Estimated by a model fitted to DFT

## film of Cmcm HfSi₂(010) on P-3m1 La₂O₃(01-11)
ML-r²SCAN+rVV10 results
remark: this method failed a lab check: work of separation
work of separation: 1.98 J/m²

## P63/mmc C(0001) on R-3m CaCN2(11-20)
ML-r²SCAN+rVV10 results
remark: this method failed a lab check: work of separation
work of separation: 0.33 J/m²

## Ni(001)/C49-structured TiSi₂(010) interface
ML-r²SCAN+rVV10 results
remark: this method has passed no lab check, and failed one on pairs that react
work of separation: 4.34 J/m²

## film of Fddd TiSi₂(010) on Fm-3m Rh(100)
ML-r²SCAN+rVV10 results
work of separation: 5.13 J/m²

## film of P-6m2 NbN(10-11) on P4₂/mnm SnO₂(101)
ML-r²SCAN+rVV10 results
remark: this method failed a lab check: work of separation
work of separation: 4.11 J/m²

## film of P-3m1 Ni₂In₃(01-11) on Cmcm Pd₃S(001)
ML-r²SCAN+rVV10 results
work of separation: 2.62 J/m²

## Zr(0001)/baddeleyite-structured ZrO₂(001) interface
ML-r²SCAN+rVV10 results
remark: this method failed a lab check: a work of adhesion's change between two substrates
work of separation: 2.73 J/m²

## film of P4/mmm FeNi(101) on Pm-3m ZrRu(100)
ML-r²SCAN+rVV10 results
work of separation: 4.13 J/m²

## film of R32 Ni₃Se₂(01-12) on Fm-3m Cu(110)
ML-r²SCAN+rVV10 results
work of separation: 1.36 J/m²

## film of P6/mmm LaCu₂(0001) on P4₂/mnm RuO₂(110)
ML-r²SCAN+rVV10 results
work of separation: 3.92 J/m²

## film of P4/nmm TaMoN(001) on P6₃/mmc Ti₂AlN(0001)
ML-r²SCAN+rVV10 results
work of separation: 3.38 J/m²

## Fm-3m LiCl(100) on P-6m2 InSe(0001)
ML-r²SCAN+rVV10 results
work of separation: 0.23 J/m²

## film of Pm-3m FeCo(110) on Fd-3m LaRu₂(100)
ML-r²SCAN+rVV10 results
work of separation: 3.54 J/m²

## film of Pnnm NiSb₂(010) on P6₃/mmc TiSe(10-10)
ML-r²SCAN+rVV10 results
work of separation: 0.68 J/m²

## film of Pm-3m NdHg(111) on P-3m1 PtS₂(0001)
ML-r²SCAN+rVV10 results
remark: this method failed a lab check: work of separation
work of separation: 2.06 J/m²

## Pnma PtSi(101) on Cmcm HfGe2(021)
ML-r²SCAN+rVV10 results
work of separation: 2.35 J/m²